Compound & Space group & Theory & Best-axis ρλ [×10⁻¹⁶ Ω m²] \\
\hline
BaSmSn2P2 & C2/m & ML-r2SCAN+rVV10 & 24.9 \\
ZnLa₂Ca & P4mm & ML-DFT (r2SCAN) & 17.6 \\